Estimated by a model fitted to DFT

K2SnCl6(110)/TiCoSb(110) was studied in ML-predicted r2SCAN+rVV10, where its work of interfacial separation equals 1.5 J m-2.
Mo3Si(111)/K2PdCl6(111) was studied in ML-predicted r2SCAN+rVV10 (remark: this method failed a lab check: work of separation), where its work of interfacial separation equals 2.2 J m-2.
Ti5Se4(100)/CsH(100) was studied in ML-predicted r2SCAN+rVV10 (remark: this method failed a lab check: work of separation), where its work of interfacial separation equals 0.49 J m-2.
Within ML-predicted r2SCAN+rVV10, TiGa3(101)/cubic La(111) is found to have a work of interfacial separation of 2.78 J m-2.
Cmcm YGe3(010) on Pa-3 CuS2(100) was studied in ML-predicted r2SCAN+rVV10, where its work of interfacial separation equals 2.34 J m-2.
Fm-3m ZrN(100) on Pm-3m MgPd(110) was studied in ML-predicted r2SCAN+rVV10, where its work of interfacial separation equals 1.84 J m-2.
Fe2B(211)/SrHg(111) was studied in ML-predicted r2SCAN+rVV10, where its work of interfacial separation equals 1.88 J m-2.
cubic CuI(110)/tetragonal GeO2(100) was studied in ML-predicted r2SCAN+rVV10, where its work of interfacial separation equals 0.4 J m-2.
Within ML-predicted r2SCAN+rVV10, SrCaGe(100)/MgBr2(0001) is found to have a work of interfacial separation of 0.34 J m-2.
BaCO3(100)/MgF2(101) was studied in ML-predicted r2SCAN+rVV10, where its work of interfacial separation equals 0.84 J m-2.
Sc5Ge3(10-10)/NdScO3(001) was studied in ML-predicted r2SCAN+rVV10 (remark: this method failed a lab check: work of separation), where its work of interfacial separation equals 2.31 J m-2.
Within ML-predicted r2SCAN+rVV10, P63/mmc Nd(0001) on Fm-3m La(100) is found to have a work of interfacial separation of 1.7 J m-2.
Cu(100)/TiSi2(001) (Fddd) was studied in ML-predicted r2SCAN+rVV10, where its work of interfacial separation equals 3.14 J m-2.
ZnGa2O4(100)/LiI(110) was studied in ML-predicted r2SCAN+rVV10, where its work of interfacial separation equals 0.98 J m-2.
PtTe2(0001)/Pt(111) was studied in ML-predicted r2SCAN+rVV10, where its work of interfacial separation equals 2.03 J m-2.
YCu5(11-21)/hexagonal Co(0001) was studied in ML-predicted r2SCAN+rVV10, where its work of interfacial separation equals 3.31 J m-2.
Within ML-predicted r2SCAN+rVV10, Ti3O(0001)/Mo(110) is found to have a work of interfacial separation of 5.55 J m-2.
Mo5Si3(110)/TaSi2(0001) was studied in ML-predicted r2SCAN+rVV10, where its work of interfacial separation equals 4.37 J m-2.
TaB(111)/TiN(100) was studied in ML-predicted r2SCAN+rVV10, where its work of interfacial separation equals 2.25 J m-2.
NiSb2(010)/Pd2Si(11-21) was studied in ML-predicted r2SCAN+rVV10, where its work of interfacial separation equals 1.54 J m-2.
As(0001)/AgScSe2(10-10) was studied in ML-predicted r2SCAN+rVV10 (remark: this method failed a lab check: work of separation), where its work of interfacial separation equals 0.46 J m-2.
Rb2P3(001)/TmNiSb(110) was studied in ML-predicted r2SCAN+rVV10, where its work of interfacial separation equals 0.5 J m-2.
Pt2Si(101)/Pt2Ge3(001) was studied in ML-predicted r2SCAN+rVV10, where its work of interfacial separation equals 2.17 J m-2.
YZn(100)/BaI2(101) was studied in ML-predicted r2SCAN+rVV10 (remark: this method failed a lab check: work of separation), where its work of interfacial separation equals 0.65 J m-2.